Crystal, Symmetry, Method, Formation energy [eV/atom]
Ni6O12Ti2Zr, Pc, ML-r2SCAN+U, -2.17
As2Cs5I, Ama2, ML-r2SCAN+rVV10, -0.84